Machine-learning estimates, not calculations

When I41/amd Sn(110) on I4/mmm In(001) is calculated with ML-r²SCAN+rVV10, the ideal work of separation (W_sep) is 1.14 J/m2. When the Cmcm tin selenide (010)/Fdd2 Sr3P4(100) interface is calculated with ML-r²SCAN+rVV10, the ideal work of separation (W_sep) is 0.56 J/m2.